formula; functional; remark; result
GaAs/Zn₀.₉₃₇₅Cd₀.₀₆₂₅S₀.₈₁₂₅Te₀.₁₈₇₅ interface on a (001) InP substrate; ML-HSE06 with spin–orbit coupling; this method failed a lab check; conduction band discontinuity ΔEc (positive if higher in Zn₀.₉₃₇₅Cd₀.₀₆₂₅S₀.₈₁₂₅Te₀.₁₈₇₅) 0.35 eV
Ga₀.₅In₀.₅Sb/ZnTe interface on a (110) GaSb substrate; ML-HSE06 with spin–orbit coupling; this method failed a lab check; conduction band discontinuity ΔEc (positive if higher in ZnTe) 0.67 eV
In₀.₁₈₇₅Ga₀.₈₁₂₅As₀.₆₈₇₅Sb₀.₃₁₂₅/Zn₀.₈₇₅Hg₀.₁₂₅Se interface on a (001) In₀.₂₅Ga₀.₇₅As substrate; ML-HSE06 with spin–orbit coupling; this method failed a lab check; conduction band discontinuity ΔEc (positive if higher in Hg₀.₁₂₅Zn₀.₈₇₅Se) 0.02 eV
In₀.₃₁₂₅Ga₀.₆₈₇₅As₀.₃₁₂₅Sb₀.₆₈₇₅/In₀.₆₈₇₅Al₀.₁₂₅Ga₀.₁₈₇₅As₀.₃₁₂₅P₀.₆₈₇₅ interface on a (001) InP substrate; ML-HSE06 with spin–orbit coupling; this method failed a lab check; conduction band discontinuity ΔEc (positive if higher in In₀.₆₈₇₅Al₀.₁₂₅Ga₀.₁₈₇₅As₀.₃₁₂₅P₀.₆₈₇₅) -0.08 eV
Ga₀.₉₃₇₅In₀.₀₆₂₅N/GaN interface on a (10−10) GaN substrate; ML-HSE06 with spin–orbit coupling; this method failed a lab check; conduction band discontinuity ΔEc (positive if higher in GaN) 0.15 eV
Ge₀.₁₈₇₅Si₀.₈₁₂₅/Ge₀.₅Si₀.₅ interface on a (001) Ge substrate; ML-HSE06 with spin–orbit coupling; this method failed a lab check; conduction band discontinuity ΔEc (positive if higher in Si₀.₅Ge₀.₅) 0.29 eV
In₀.₈₁₂₅Al₀.₀₆₂₅Ga₀.₁₂₅Sb/InSb interface on a (001) CdTe substrate; ML-HSE06 with spin–orbit coupling; this method failed a lab check; conduction band discontinuity ΔEc (positive if higher in InSb) -0.03 eV
AlAs/Al0.625Ga0.375As on GaSb(001); ML-HSE06 with spin–orbit coupling; this method failed a lab check; conduction band discontinuity ΔEc (positive if higher in Al₀.₆₂₅Ga₀.₃₇₅As) 0.02 eV
Ge₀.₈₄₃₇₅Si₀.₁₅₆₂₅/Ge₀.₃₁₂₅Si₀.₆₈₇₅ interface on a (001) Si₀.₈₇₅Ge₀.₁₂₅ substrate; ML-HSE06 with spin–orbit coupling; this method failed a lab check; conduction band discontinuity ΔEc (positive if higher in Si₀.₆₈₇₅Ge₀.₃₁₂₅) -0.21 eV
Cd₀.₅₆₂₅Zn₀.₄₃₇₅Se/Hg₀.₅Cd₀.₃₁₂₅Mg₀.₁₈₇₅Se interface on a (001) InAs substrate; ML-HSE06 with spin–orbit coupling; this method failed a lab check; conduction band discontinuity ΔEc (positive if higher in Hg₀.₅Cd₀.₃₁₂₅Mg₀.₁₈₇₅Se) -0.63 eV
Ga₀.₄₃₇₅In₀.₅₆₂₅P/In₀.₅₆₂₅Al₀.₀₆₂₅Ga₀.₃₇₅As₀.₅₆₂₅P₀.₄₃₇₅ interface on a (001) InP substrate; ML-HSE06 with spin–orbit coupling; this method failed a lab check; conduction band discontinuity ΔEc (positive if higher in In₀.₅₆₂₅Al₀.₀₆₂₅Ga₀.₃₇₅As₀.₅₆₂₅P₀.₄₃₇₅) -0.23 eV
AlSb/ZnSe interface on a (001) InP substrate; ML-HSE06 with spin–orbit coupling; this method failed a lab check; conduction band discontinuity ΔEc (positive if higher in ZnSe) -0.44 eV
In₀.₄₃₇₅Ga₀.₅₆₂₅As₀.₄₃₇₅Sb₀.₅₆₂₅/Al₀.₉₃₇₅In₀.₀₆₂₅As interface on a (001) InP substrate; ML-HSE06 with spin–orbit coupling; this method failed a lab check; conduction band discontinuity ΔEc (positive if higher in In₀.₀₆₂₅Al₀.₉₃₇₅As) 0.29 eV
Hg₀.₅Zn₀.₃₁₂₅Mg₀.₁₈₇₅Te/In₀.₁₂₅Al₀.₈₁₂₅Ga₀.₀₆₂₅Sb interface on a (110) MgSe₀.₁₈₇₅Te₀.₈₁₂₅ substrate; ML-HSE06 with spin–orbit coupling; this method failed a lab check; conduction band discontinuity ΔEc (positive if higher in In₀.₁₂₅Al₀.₈₁₂₅Ga₀.₀₆₂₅Sb) 0.73 eV
Ga₀.₅In₀.₅P/Ga₀.₄₃₇₅Al₀.₅₆₂₅As interface on a (001) Si₀.₀₃Ge₀.₉₇ substrate; ML-HSE06 with spin–orbit coupling; this method failed a lab check; conduction band discontinuity ΔEc (positive if higher in Al₀.₅₆₂₅Ga₀.₄₃₇₅As) 0.17 eV
AlAs/In₀.₂₅Ga₀.₇₅As₀.₅Sb₀.₅ interface on a (001) GaSb substrate; ML-HSE06 with spin–orbit coupling; this method failed a lab check; conduction band discontinuity ΔEc (positive if higher in In₀.₂₅Ga₀.₇₅As₀.₅Sb₀.₅) -0.33 eV
Zn₀.₁₈₇₅Mg₀.₈₁₂₅S₀.₁₈₇₅Se₀.₈₁₂₅/CdS interface on a (001) InP substrate; ML-HSE06 with spin–orbit coupling; this method failed a lab check; conduction band discontinuity ΔEc (positive if higher in CdS) -1.10 eV
Ge/Si₀.₇₅Ge₀.₁₅₆₂₅Sb₀.₀₉₃₇₅ interface on a (001) Si₀.₅Ge₀.₅ substrate; ML-HSE06 with spin–orbit coupling; this method failed a lab check; conduction band discontinuity ΔEc (positive if higher in Si₀.₇₅Ge₀.₁₅₆₂₅Sb₀.₀₉₃₇₅) -0.36 eV
In₀.₇₅Ga₀.₂₅As₀.₅₆₂₅P₀.₄₃₇₅/In₀.₁₂₅Ga₀.₈₇₅As₀.₄₃₇₅Sb₀.₅₆₂₅ interface on a (001) GaSb substrate; ML-HSE06 with spin–orbit coupling; this method failed a lab check; conduction band discontinuity ΔEc (positive if higher in In₀.₁₂₅Ga₀.₈₇₅As₀.₄₃₇₅Sb₀.₅₆₂₅) 0.22 eV
Mg₀.₇₅Cd₀.₂₅Te/Mg₀.₃₁₂₅Cd₀.₆₈₇₅Te interface on a (001) CdTe substrate; ML-HSE06 with spin–orbit coupling; this method failed a lab check; conduction band discontinuity ΔEc (positive if higher in Cd₀.₆₈₇₅Mg₀.₃₁₂₅Te) -0.43 eV
Ge₀.₂₅Si₀.₇₅/Sn₀.₀₉₃₇₅Ge₀.₉₀₆₂₅ interface on a (110) Ge substrate; ML-HSE06 with spin–orbit coupling; this method failed a lab check; conduction band discontinuity ΔEc (positive if higher in Ge₀.₉₀₆₂₅Sn₀.₀₉₃₇₅) 0.19 eV
InAs/In₀.₃₁₂₅Al₀.₂₅Ga₀.₄₃₇₅As₀.₁₈₇₅P₀.₈₁₂₅ interface on a (110) InP substrate; ML-HSE06 with spin–orbit coupling; this method failed a lab check; conduction band discontinuity ΔEc (positive if higher in In₀.₃₁₂₅Al₀.₂₅Ga₀.₄₃₇₅As₀.₁₈₇₅P₀.₈₁₂₅) 0.57 eV
GaSb₀.₆₈₇₅P₀.₃₁₂₅/Si interface on a (001) Si₀.₂₅Ge₀.₇₅ substrate; ML-HSE06 with spin–orbit coupling; this method failed a lab check; conduction band discontinuity ΔEc (positive if higher in Si) -0.73 eV
Ga₀.₇₅In₀.₂₅N/ZnO interface on a (0001) GaN substrate; ML-HSE06 with spin–orbit coupling; this method failed a lab check; conduction band discontinuity ΔEc (positive if higher in ZnO) 0.30 eV
Ga₀.₆₈₇₅In₀.₃₁₂₅Sb/In₀.₃₇₅Al₀.₆₂₅As₀.₈₇₅Sb₀.₁₂₅ interface on a (001) InP substrate; ML-HSE06 with spin–orbit coupling; this method failed a lab check; conduction band discontinuity ΔEc (positive if higher in In₀.₃₇₅Al₀.₆₂₅As₀.₈₇₅Sb₀.₁₂₅) -0.04 eV
Al₀.₈₁₂₅In₀.₁₈₇₅P/GaP₀.₈₁₂₅As₀.₁₈₇₅ interface on a (001) GaAs substrate; ML-HSE06 with spin–orbit coupling; this method failed a lab check; conduction band discontinuity ΔEc (positive if higher in GaAs₀.₁₈₇₅P₀.₈₁₂₅) 0.24 eV
In₀.₁₈₇₅Al₀.₆₈₇₅Ga₀.₁₂₅As/Ga₀.₉₃₇₅In₀.₀₆₂₅As interface on a (110) ZnSe₀.₉₃₇₅Te₀.₀₆₂₅ substrate; ML-HSE06 with spin–orbit coupling; this method failed a lab check; conduction band discontinuity ΔEc (positive if higher in In₀.₀₆₂₅Ga₀.₉₃₇₅As) -0.33 eV
ZnSe/Ga₀.₃₁₂₅Al₀.₆₈₇₅Sb interface on a (001) GaSb substrate; ML-HSE06 with spin–orbit coupling; this method failed a lab check; conduction band discontinuity ΔEc (positive if higher in Al₀.₆₈₇₅Ga₀.₃₁₂₅Sb) 0.91 eV
AlAs0.0625P0.9375/GaP on AlP(110); ML-HSE06 with spin–orbit coupling; this method failed a lab check; conduction band discontinuity ΔEc (positive if higher in GaP) 0.59 eV
In₀.₆₈₇₅Al₀.₁₂₅Ga₀.₁₈₇₅P/AlSb₀.₈₇₅As₀.₁₂₅ interface on a (110) GaSb substrate; ML-HSE06 with spin–orbit coupling; this method failed a lab check; conduction band discontinuity ΔEc (positive if higher in AlAs₀.₁₂₅Sb₀.₈₇₅) 1.08 eV
InP/InSb interface on a (001) InP substrate; ML-HSE06 with spin–orbit coupling; this method failed a lab check; conduction band discontinuity ΔEc (positive if higher in InSb) 0.08 eV
Zn₀.₆₈₇₅Mg₀.₃₁₂₅O/Al₀.₇₅In₀.₂₅N interface on a (0001) GaN substrate; ML-HSE06 with spin–orbit coupling; this method failed a lab check; conduction band discontinuity ΔEc (positive if higher in In₀.₂₅Al₀.₇₅N) 0.00 eV